Estimates for ideal, clean interfaces

{"compound": "hexagonal NbN (10-11)/cubic Ca (100)", "method": "ML-r2SCAN+rVV10", "separation work [J m-2]": 2.3}
{"compound": "Si2N2O (110) (sinoite type)/Zn (0001) interface", "method": "ML-r2SCAN+rVV10", "remark": "this method failed its lab check", "ideal work of separation (W_sep) [J m-2]": 1.2}
{"compound": "C2/c Nb2O5(001) on R-3m RbSmO2(0001)", "method": "ML-r2SCAN+rVV10", "separation work [J m-2]": 0.5}
{"compound": "orthorhombic YSi (001)/tetragonal Ta4N5 (100)", "method": "ML-r2SCAN+rVV10", "separation work [J m-2]": 2.2}